Estimates, from a fitted model

For each compound: ML-estimated forbidden gap [electron volts]; ML-estimated Debye temperature Θ_D [kelvins]; ML-estimated melting point [K]; ML-estimated highest phonon frequency [cm^-1]; ML-estimated room-temperature thermal conductivity [W/mK]
Zr3Pd3Sb4 0.31 280 1704 242 3.0
Sm0.6Gd0.4NbO4 4.74 407 1938 816 2.7
Cu2GeSe0.62S2.38 1.54 301 1055 394 1.5
As3Rb5Sn 0.75 147 912 208 0.69
SrDyAgTe3 1.45 179 1427 152 0.8
Ga2Ag2Bi2S3O8 (P-62c) 2.33 277 1051 771 1.1
Mn0.06TePb0.94 0.37 167 1159 42.0 1.7
Ag2S4SnSr 1.59 196 1168 352 0.63
CaSF (C2/m) 2.89 395 1298 540 2.7
AlAs3Br9N3 2.74 131 388 940 1.0
RbS3Ta 1.05 195 1259 425 1.0
Ir0.9Co0.1Se2 (P4_2/mnm) 0.75 255 1455 279 4.5
Sr2V1.96Ti0.04Se3O15 2.80 343 1067 1002 1.8
CeCsSe3Zn 2.41 166 1462 242 0.9
Sr4Ta2S9 1.75 253 1627 421 1.0
PtSSe 0.85 225 1238 325 15
LiCu3Ti0.95In0.05Te4 1.33 200 1095 349 2.1
Cu0.92Hg0.08I0.04SCN (R3m) 3.37 230 749 2147 1.8
CsSnCl2.1Br0.9 2.41 156 653 115 0.65
I5PbSm3Te3 1.60 136 1229 158 0.52
Ga5Sb4P 0.87 291 1032 341 7.3
Ge2Na2S6Sr 3.00 247 1007 452 1.0
In2N8Pd6Ru2Se 0.54 333 1333 726 7.4
ErMn2O6Sb 2.61 467 1907 706 3.0